{"compound": "cubic lithium hexafluoroantimonate(V)", "space_group": "Ia-3", "method": "ML-r²SCAN", "bulk modulus [GPa]": 25}
{"compound": "Cs2BeI4", "space_group": "P21/m", "method": "ML-r2SCAN+rVV10", "bulk modulus [GPa]": 12}
{"compound": "tetragonal Ba2Ir4ZnGe3", "space_group": "P-4m2", "method": "ML-r²SCAN", "bulk modulus [GPa]": 119}
{"compound": "orthorhombic Mo2Ir4RhAu", "space_group": "Cccm", "method": "ML-r²SCAN", "bulk modulus [GPa]": 303}